Surrogate-model predictions

{"compound": "film of Pd₃Te₂(110) [Cmcm] on NdS(100) [Fm3̄m]", "method": "ML-estimated r2SCAN+rVV10", "separation work [J m⁻²]": 1.49}
{"compound": "film of LaMg₂(111) [Fd3̄m] on Ge(111) [Fd3̄m]", "method": "ML-estimated r2SCAN+rVV10", "remark": "this method failed a lab check: work of separation", "separation work [J m⁻²]": 2.41}